Calculated results with some random noise added

HfO2 (P21/c), N_O with a neighbouring V_O in the +1 charge state, monoclinic / approximate r2SCAN / migration energy (along [1 -1 0]): 2.56 eV
SrTiO3, interstitial Ga carrying total charge +3, tetragonal / approximate r2SCAN / kinetic barrier to long-range diffusion (in all three dimensions): 0.35 eV
Si (Fd-3m), Bi migration by the vacancy mechanism, diamond-cubic, on Si's site, paired with a vacancy of Si, charge -1, unpaired electrons: 2 / approximate HSE06 (remark: If the spin changes on the way, to 0 unpaired electrons, the barrier in r2SCAN could be as low as 1.65 eV; If the spin changes on the way, to 0 unpaired electrons, the barrier in HSE06 could be as low as 1.52 eV) / long-range migration barrier (in all three dimensions): 1.27 eV
α-Al2O3, diffusing N interstitials in the -3 charge state / approximate HSE06 / diffusion barrier (in all three dimensions): 2.28 eV
AlN (P63mc), mobile interstitial Mn [+2], wurtzite, unpaired electrons: 5 / approximate r2SCAN / hopping barrier for long-range diffusion (within the (0 0 1) plane): 1.06 eV
InGaZnO4, K atom at an interstitial site carrying total charge +1, ordered crystalline / approximate r2SCAN (remark: r2SCAN's barrier changed by -0.36 eV from the smaller supercell to the larger, so it may not be converged in the cell's size; In r2SCAN a form with the displaced host atom further from the guest, or the host further rearranged, lies up to 0.2 eV below the lowest compact form) / migration barrier (along [0 1 0]): 1.18 eV
InP, mobile interstitial Cl carrying total charge +1, zinc-blende / approximate r2SCAN / kinetic barrier to long-range diffusion (in all three dimensions): 0.74 eV
GaSb (F-43m), Fe interstitial carrying total charge +1, zinc-blende, unpaired electrons: 3 / approximate r2SCAN (remark: The search reached its limit of time before it had tried every likely hop, so a lower path is likelier than usual; The lowest form's or the saddle's largest moves, in the smaller cell and then in HSE06, add up to over 0.8 Å, so HSE06's value is less sure) / migration energy (in all three dimensions): 0.44 eV
Y2O3 (Ia-3), Zn migration by the interstitial mechanism, bixbyite, charge 0 / approximate r2SCAN (remark: In r2SCAN a form with the displaced host atom further from the guest, or the host further rearranged, lies up to 0.4 eV below the lowest compact form) / migration barrier (in all three dimensions): 0.12 eV
Si2N2O, interstitial Co atoms in charge state 0, orthorhombic, unpaired electrons: 1 / approximate r2SCAN / migration barrier (along [0 0 1]): 0.65 eV
Y3Al5O12 (Ia-3d), interstitial Br atoms in the -1 charge state, garnet / approximate r2SCAN (remark: In r2SCAN a form with the displaced host atom further from the guest, or the host further rearranged, lies up to 0.9 eV below the lowest compact form) / migration barrier (in all three dimensions): 1.01 eV
bulk 2H-MoS2, Cl atom at an interstitial site carrying total charge -1 / approximate r2SCAN (remark: r2SCAN's barrier changed by -0.26 eV from the smaller supercell to the larger, so it may not be converged in the cell's size) / energy barrier for diffusion (excluding formation) (within the (0 0 1) plane): 1.25 eV